Estimates for ideal, clean interfaces

## film of Re(10-10) on cubic HfO2(111)
ML-predicted r²SCAN+rVV10 results
remark: this method failed a lab check: work of separation
interfacial work of separation: 1.4 J m-2

## film of Re(10-10) on tetragonal BaTiO3(100)
ML-predicted r²SCAN+rVV10 results
remark: this method failed a lab check: work of separation
interfacial work of separation: 2.6 J m-2

## film of Ni3Ge(100) on RuSb2(101)
ML-predicted r²SCAN+rVV10 results
remark: this method failed a lab check: work of separation
interfacial work of separation: 3.4 J m-2

## film of MoP(10-10) on TeO3(01-12)
ML-predicted r²SCAN+rVV10 results
remark: this method failed a lab check: work of separation
interfacial work of separation: 2.1 J m-2

## Fd-3m Bi2Sn2O7(110) on R-3c LaAlO3(10-14)
ML-predicted r²SCAN+rVV10 results
interfacial work of separation: 1.3 J m-2

## Nb(110) on a Ti-ended Ti3AlC2(0001) (312 MAX type) substrate
ML-predicted r²SCAN+rVV10 results
remark: this method has passed no lab check, and failed one on pairs that react
interfacial work of separation: 4.4 J m-2

## film of δ-NbN(100) on CdZnTe2(100) [zincblende (110)]
ML-predicted r²SCAN+rVV10 results
remark: this method failed a lab check: work of separation
interfacial work of separation: 0.7 J m-2

## film of MnPt(110) on Ho2O2Se(0001)
ML-predicted r²SCAN+rVV10 results
remark: this method failed a lab check: work of separation
interfacial work of separation: 1.7 J m-2